Note: every value here is a machine-learned estimate of the named method's result; none was calculated or measured. Some random noise has been added.

The estimated HSE number for the binding energy (positive if they attract) (between neutral defects) of C at the Y position next to N at the O position (C_{Y}–N_{O}) in cubic yttrium oxide is 5.9 eV.
At the estimated HSE level, the E_bind (energy cost of separating the pair) for neutral pair from neutral constituents for the vacancy–Fe complex (V_N–Fe_B) in c-boron nitride is 2.8 eV.
The estimated HSE data give the association energy (neutral defects, positive means attraction) for substitutional H on the N site paired with an Ag interstitial defect in aluminium nitride as 4.9 eV.
Question: For the (P_Si–Feᵢ) defect complex in alpha-quartz SiO₂, what is the pair binding energy for neutral defects (energy cost of separating the pair) in estimated HSE? Answer: 0.56 eV.
In this work, the E$_{b}$ for neutral defects (isolated defects minus complex) for Sb on Ge's site next to interstitial Ti in alpha-quartz GeO2 (P3121) at the estimated HSE level is 0.9 eV.
System: a single Y atom replacing Mo in the first coordination shell of a single O atom replacing S in ML MoS₂ (remark: all defects neutral); functional: estimated HSE; defect-defect binding energy: about 0.65 eV.
For P on O's site next to interstitial Li in alpha-quartz GeO2 (P3121), the association energy (energy released on pairing) for neutral pair from neutral constituents expected from estimated HSE is 2.7 eV.
For reference, the estimated HSE binding energy E<sub>b</sub> (positive if bound) for neutral defects for a pair made of a substitutional Cd impurity at the Zr site and C in an interstitial position (Cd<sub>Zr</sub>–C<sub>i</sub>) in HZO (No. 7, compositionally ordered alloy) is 2.7 eV.
Property: pair binding energy for neutral defects (> 0 is attractive); system: a Cr–Se defect pair (Crᵢ–Se_N) in zinc-blende BN; estimated HSE value: 0.0 eV.
Estimated E_b (neutral pair from neutral constituents, positive if bound) for the Se_O–Feᵢ complex in tetragonal TiSrO₃ (I4/mcm) (estimated HSE): 0.5 eV.
For reference, the estimated HSE pair binding energy (neutral defects, isolated defects minus complex) for a scandium interstitial complexed with a zirconium interstitial in anatase O2Ti (I41/amd) is -0.60 eV.
For Cr on Ge's site next to S on O's site in rutile GeO2 (P42/mnm), estimated HSE gives the E_bind (neutral pair from neutral constituents, energy cost of separating the pair) as 1.0 eV.
The estimated HSE value of the pairing energy (neutral defects, positive if bound) for a vacancy of W next to Au on W's site in 2H-WS2 (P63/mmc) is about 0.4 eV.
Applied to Cr on Al's site next to Sb on O's site in α-Al2O3 (R-3c), estimated HSE gives the complex binding energy for neutral defects (isolated defects minus complex) as about 0.9 eV.
Estimated HSE pairing energy for neutral pair from neutral constituents (positive = bound) for the N–Cr complex (N_O–Cr_i) in wurtzite ZnO (No. 186): about 3.31 eV.
The entry for Sb on O's site next to interstitial Cu in hexagonal La2O3 (P-3m1) records the estimated HSE complex binding energy for neutral pair from neutral constituents (> 0 is attractive) as 4.1 eV.
Result for an arsenic vacancy neighboring substitutional germanium on the gallium site in cubic GaAs, estimated HSE level, pair binding energy (> 0 is attractive) for neutral defects: about 0.8 eV.
